# Machine-learning estimates for real and hypothetical materials

We ran ML-DFT (r2SCAN) on a neutral Al vacancy in Ir4Al3 (P6/mmm) (Al-rich) and found that its defect formation energy is 2.83 eV.
We ran ML-r²SCAN+U on a neutral O monovacancy (V(O)) in KMo(SO₄)₂ (P3̄) (oxygen-rich environment) and found that its defect formation energy is 3.15 eV.
When a neutral Te monovacancy (V(Te)) in ScSnTe₃ (P2₁/c) (tellurium-rich environment) is calculated with ML-HSE06+D3, the defect formation energy is 1.10 eV.
We ran ML-DFT (r2SCAN) on a neutral Y monovacancy (V(Y)) in Y₂ZnSi₃ (Fmmm) (yttrium-rich environment) and found that its defect formation energy is 3.40 eV.
We ran ML-DFT (r2SCAN) on a neutral Pt monovacancy (V(Pt)) in TiAlPd₄Pt₂ (Cmmm) (platinum-rich environment) and found that its defect formation energy is 2.14 eV.
When a neutral Ag monovacancy (V(Ag)) in Tl₂Ag₂HfTe₄ (P4₂/mcm) (silver-rich environment) is calculated with ML-r²SCAN+rVV10, the defect formation energy is 0.66 eV.
We ran ML-DFT (r2SCAN) on a neutral O monovacancy (V(O)) in Sr₇Ni₄HgO₁₂ (P1) (oxygen-rich environment) and found that its defect formation energy is 2.65 eV.
We ran ML-DFT (r2SCAN) on a neutral Mg monovacancy (V(Mg)) in Mg₃Pd₃Zn₂ (R3m) (magnesium-rich environment) and found that its defect formation energy is 1.27 eV.
We ran ML-r²SCAN+D4 on a neutral Te monovacancy (V(Te)) in BiSiTe₃ (Ibam) (tellurium-rich environment) and found that its defect formation energy is 1.36 eV.
When a neutral La vacancy in HfLaGe2 (P4/nmm) (La-rich) is calculated with ML-DFT (r2SCAN), the defect formation energy is 3.67 eV.
When a neutral Cu monovacancy (V(Cu)) in Ag₂CuTaTe₄ (P4̄2m) (copper-rich environment) is calculated with ML-DFT (r2SCAN), the defect formation energy is 0.97 eV.
We ran ML-r²SCAN+rVV10 on a neutral S monovacancy (V(S)) in TaS₃ (tantalum trisulphide) (P2₁/m) (sulfur-rich environment) and found that its defect formation energy is 0.75 eV.
We ran ML-r²SCAN+rVV10 on a neutral Bi vacancy in Ba2BiAlS5 (Cmc21) (Bi-rich) and found that its defect formation energy is 3.86 eV.
When a neutral O vacancy in Sr3MoO6 (C2/c) (O-rich) is calculated with ML-r²SCAN+rVV10, the defect formation energy is 4.71 eV.
We ran ML-DFT (r2SCAN) on a neutral Th monovacancy (V(Th)) in ThC₂ (thorium dicarbide) (I4/mmm) (thorium-rich environment) and found that its defect formation energy is 4.70 eV.
When a neutral Bi monovacancy (V(Bi)) in BiP (bismuth monophosphide) (R3m) (bismuth-rich environment) is calculated with ML-r²SCAN+rVV10, the defect formation energy is 1.95 eV.
We ran ML-r²SCAN+rVV10 on a neutral O monovacancy (V(O)) in PtO₂ (platinic oxide) (P3̄m1) (oxygen-rich environment) and found that its defect formation energy is 2.48 eV.
We ran ML-DFT (r2SCAN) on a neutral Ti monovacancy (V(Ti)) in Zn₂TiRh₅B₂ (P4/mbm) (titanium-rich environment) and found that its defect formation energy is 3.59 eV.
When a neutral O monovacancy (V(O)) in Mg₃Ta₆O₁₁ (P3̄m1) (oxygen-rich environment) is calculated with ML-DFT (r2SCAN), the defect formation energy is 5.69 eV.
We ran ML-DFT (r2SCAN) on a neutral Si monovacancy (V(Si)) in CaMgSi (calcium magnesium silicide) (Pnma) (silicon-rich environment) and found that its defect formation energy is 2.60 eV.
We ran ML-DFT (r2SCAN) on a neutral Mg vacancy in MgHf2 (P21/c) (Mg-rich) and found that its defect formation energy is 1.67 eV.
We ran ML-DFT (r2SCAN) on a neutral Mn monovacancy (V(Mn)) in Ho₂MnGe₆ (Cmce) (manganese-rich environment) and found that its defect formation energy is 0.97 eV.
We ran ML-r²SCAN+rVV10 on a neutral Se vacancy in Ag3TeSe (R32) (Se-rich) and found that its defect formation energy is 1.38 eV.
We ran ML-DFT (r2SCAN) on a neutral N monovacancy (V(N)) in Ti₄C₃N (R3̄m) (nitrogen-rich environment) and found that its defect formation energy is 2.88 eV.
We ran ML-DFT (r2SCAN) on a neutral S monovacancy (V(S)) in PbZr₄S₈ (R3̄m) (sulfur-rich environment) and found that its defect formation energy is 3.64 eV.
We ran ML-DFT (r2SCAN) on a neutral N monovacancy (V(N)) in Zr₇Sc₉InN₁₄ (P4/mmm) (nitrogen-rich environment) and found that its defect formation energy is 3.15 eV.
We ran ML-DFT (r2SCAN) on a neutral Se monovacancy (V(Se)) in Y₃AsSe₃ (R3c) (selenium-rich environment) and found that its defect formation energy is 4.24 eV.
We ran ML-DFT (r2SCAN) on a neutral Fe monovacancy (V(Fe)) in CsFe₄Te₄ (Imm2) (iron-rich environment) and found that its defect formation energy is 0.26 eV.
When a neutral S vacancy in Ca3Ga2As2S2 (R-3m) (S-rich) is calculated with ML-DFT (r2SCAN), the defect formation energy is 5.45 eV.
We ran ML-DFT (r2SCAN) on a neutral Zn vacancy in AgZnF3 (P-1) (Zn-rich) and found that its defect formation energy is 5.52 eV.
When a neutral C monovacancy (V(C)) in Nb₄GaC₂ (P6₃/mmc) (carbon-rich environment) is calculated with ML-DFT (r2SCAN), the defect formation energy is 2.41 eV.
When a neutral Tm vacancy in TmHg (Pm-3m) (Tm-rich) is calculated with ML-DFT (r2SCAN), the defect formation energy is 1.43 eV.